Within ML-r2SCAN+rVV10, amorphous Te41Zn28Ga24Sn7 oxide (remark: a learned potential made the glass) is found to have a tensile modulus of 65 GPa.

The (100) surface of LiU2Nb2CuMo2S12 (#12) was studied in ML-r2SCAN+rVV10, where its γ_surf equals 0.37 J/m2.

Within ML-DFT-HSE06, Si3C4 (Pna21) is found to have a predicted energy gap of 2.10 eV.

Within ML-r2SCAN+rVV10 with HSE06 band edges, Fm-3m Au (111) on top of P21/m HfS3 (001) (remark: this method failed a lab check) is found to have a barrier height ΦBn of 0.21 eV.

Within ML-DFT-r2SCAN, Si2Ni7 (C2/m) is found to have an electron-phonon resistivity at 300 K of 18.9 uOhm cm.

Within ML-DFT-r2SCAN, TiW/Al2O3, with 4.5 O/nm² at the interface (remark: a learned potential made the glass) is found to have an unrelaxed Wad of 2.79 J/m2.

Sm3MnBTe7 (P63) was studied in ML-r2SCAN and HSE06, where its optical permittivity ε_opt equals 9.5.

RbKMnS3 (#2) (T = 300 K) was studied in ML-r2SCAN+rVV10, where its isotope-pure lattice thermal conductivity (LTC) equals 0.75 W/m·K.

the Ge0.1875Si0.8125/GaAs interface on GaAs(110) was studied in ML-HSE06 + SOC (remark: this method failed a lab check), where its band offset CBM(GaAs) − CBM(Si0.8125Ge0.1875) equals 0.32 eV.

Within ML-DFT-r2SCAN, a neutral Ge vacancy in Sc7NbGe20Rh12 (#72) (Ge-rich conditions) is found to have a defect formation enthalpy ΔHf of 0.67 eV.

Within ML-r2SCAN+rVV10, a-GaZnOx (Ga:Zn = 71:29) (remark: a learned potential made the glass) is found to have a formation energy relative to the pure elements of -1.89 eV atom⁻¹.

Within an ML model of a dielectric-dependent hybrid + SOC, the SrSnO3/YScO3 interface on PbSnO3(001) (remark: this method failed a lab check) is found to have a band offset VBM(SrSnO3) − VBM(YScO3) of -0.75 eV.

Within ML-DFT-r2SCAN, PdGa5 (#140) is found to have an electron-phonon resistivity at 300 K of 25.5 uOhm cm.

HfGe (P213) was studied in ML-DFT-r2SCAN (remark: without LO-TO splitting), where its highest optical phonon frequency at Γ equals 217 cm-1.

amorphous Al49Zn32Si19 oxide was studied in ML-r2SCAN+rVV10 (remark: a learned potential made the glass), where its volumetric mass density equals 3.57 g/cm³.

Within ML-DFT-r2SCAN, a-TaZrOx (Ta:Zr = 53:47) (remark: a learned potential made the glass) is found to have a static relative permittivity εr of 21.0.

Within ML-r2SCAN+rVV10, a-HfZrLaOx (Hf:Zr:La = 58:29:13) (remark: a learned potential made the glass) is found to have a tensile modulus of 133 GPa.

Within ML-DFT-HSE06, interstitial Hg in ZrTl2ZnHg2Te6 (I-42m) (remark: further charges may be stable) is found to have a (0/1+) defect level above the top of the valence band of 1.01 eV.

TiOs deposited on 4H-SiC (000-1) was studied in ML-DFT-r2SCAN, where its interface energy per unit area equals 2.58 J/m2.

the Ga0.9375Al0.0625As/MgSe0.75S0.25 interface on InP(001) was studied in ML-HSE06 + SOC (remark: this method failed a lab check), where its band offset VBM(Al0.0625Ga0.9375As) − VBM(MgS0.25Se0.75) equals 2.03 eV.

K diffusion via vacancies in K6ZnNi2Se8 (#186) (ion charge: 2, path: the easiest) was studied in ML-HSE06 on a learned potential's paths, where its migration barrier equals 0.43 eV.

Within ML-DFT-r2SCAN, Sm16Cu7Pd16Pt (#12) is found to have a bare plasma frequency ωpl of 2.57 eV.

TaNb2Mo3As5 (P-43m) was studied in ML-DFT-r2SCAN, where its heat of formation equals -0.40 eV atom⁻¹.

Fe(PoO3)F (#14) (T = 300 K) was studied in ML-r2SCAN+U, where its isotope-pure lattice thermal conductivity (LTC) equals 4.0 W/m·K.

Within ML-DFT-PBEsol, Ti4Ni3Cu (#3) is found to have a predicted energy gap of 0.00 eV.

Within ML-r2SCAN+U, Ni3Mn2Cr(AsO4)6 (#1) is found to have a predicted energy gap of 0.15 eV.

Mg4Te3I2 (#119) was studied in ML-DFT-HSE06, where its predicted energy gap equals 3.40 eV.

Within ML-DFT-r2SCAN, the (023) surface of NbPtMg (#63) is found to have a work function φ of 3.99 eV.

the Cmc21 MoP2 (010)/P-1 Fe3Al2Si3 (001) interface was studied in ML-r2SCAN+rVV10 (remark: this method failed a lab check), where its work of separation W_sep equals 2.50 J/m2.

Within ML-r2SCAN+rVV10 with HSE06 band edges, Co(0001) on ZnO(10−10) (wurtzite structure) is found to have a barrier height ΦBn of 0.14 eV.

Pnma Ni2Ge(100) on Pnma Sr2Sn(100) was studied in ML-r2SCAN+rVV10 with HSE06 band edges (remark: this method failed a lab check), where its barrier height ΦBn equals 0.36 eV.

Within an ML model of a dielectric-dependent hybrid + SOC, the BaTi0.75Sn0.25O3/PbTi0.5Sn0.5O3 interface on BaTiO3(001) (remark: this method failed a lab check) is found to have a band offset CBM(PbSn0.5Ti0.5O3) − CBM(BaSn0.25Ti0.75O3) of 0.55 eV.